| crystal | theory | Schottky barrier Φ_n [eV] |
|---|---|---|
| Rh(001) on PbWO4(001) (scheelite structure) | ML-r2SCAN+rVV10 with HSE06 band edges | 1.91 |
| Zn(0001) on BiOCl(001) | ML-r2SCAN+rVV10 with HSE06 band edges | -0.02 |
| CuAu(101) on β-gallia-structured Ga₂O₃(100) | ML-r2SCAN+rVV10 with HSE06 band edges | 0.76 |
| Fe(110) on YPO4(100) (zircon structure) | ML-r2SCAN+rVV10 with HSE06 band edges | 3.46 |
| Rh(111) on LiYF4(101) (scheelite structure) | ML-r2SCAN+rVV10 with HSE06 band edges | 4.65 |
| Pd(111) on ZnGa2O4(001) (spinel structure) | ML-r2SCAN+rVV10 with HSE06 band edges | 1.69 |
| Sn(100) on ZnF2(110) (rutile structure) | ML-r2SCAN+rVV10 with HSE06 band edges | 0.92 |
| Co(0001) on BeAl₂O₄(101) | ML-r2SCAN+rVV10 with HSE06 band edges | 4.60 |
| Ta(110) on LaPO4(010) (monazite structure) | ML-r2SCAN+rVV10 with HSE06 band edges | 2.89 |
| Li(110) on LiGaO₂(100) | ML-r2SCAN+rVV10 with HSE06 band edges | 0.62 |
| W(110) on BeO(112̄0) | ML-r2SCAN+rVV10 with HSE06 band edges | 5.04 |
| Sb(0001) on Hf-terminated SrHfO₃(010) | ML-r2SCAN+rVV10 with HSE06 band edges | 3.36 |
| Sb(0001) on Al2O3(01−12) (corundum structure) | ML-r2SCAN+rVV10 with HSE06 band edges | 4.69 |
| Bi(0001) on MgGa2O4(001) (spinel structure) | ML-r2SCAN+rVV10 with HSE06 band edges | 1.64 |
| Ag(111) on YTaO₄(010) | ML-r2SCAN+rVV10 with HSE06 band edges | 1.19 |
| Mo(110) on MoO₃(100) | ML-r2SCAN+rVV10 with HSE06 band edges | 0.34 |
| Ru(0001) on brookite-structured TiO₂(001) | ML-r2SCAN+rVV10 with HSE06 band edges | 0.75 |
| Ni(111) on CaTiO₃(100) | ML-r2SCAN+rVV10 with HSE06 band edges | 0.24 |
| Ru(0001) on Si2N2O(010) (sinoite structure) | ML-r2SCAN+rVV10 with HSE06 band edges | 4.25 |
| CuPd(110) on ScN(001) (rock salt structure) | ML-r2SCAN+rVV10 with HSE06 band edges | 0.07 |
| Nb(110) on Y₂O₃(110) | ML-r2SCAN+rVV10 with HSE06 band edges | 1.54 |
| Mo(110) on Sr-terminated SrSnO₃(010) | ML-r2SCAN+rVV10 with HSE06 band edges | -0.13 |
| V(110) on AlN(101̄0) | ML-r2SCAN+rVV10 with HSE06 band edges | 2.60 |